Estimates, from a fitted model

# ML-estimated modulus of elasticity [GPa]; ML-estimated formation enthalpy [eV/atom]; ML-estimated bulk modulus B [GPa]; ML-estimated Vickers hardness [GPa]; ML-estimated thermal conductivity [W/(m K)]
Ag0.9Ge0.1 = 73 0.02 97 2.29 63
Zr0.152Ti0.848 (P63/mmc) = 110 -0.04 100 2.32 16
CaO3P = 90 -3.02 76 5.8 3.3
Rh3Sn4 = 150 -0.50 132 5.4 11
Ba0.92Ni4Sb7.2Sn4.8 = 110 -0.31 83 5.0 15
Al5Rh4Pt (Pm-3m) = 240 -1.08 203 7.2 61
LaAl0.83Os4.17 = 180 -0.13 209 8.4 9
Ti6Co4Si7SnC = 250 -0.66 161 8.9 5.7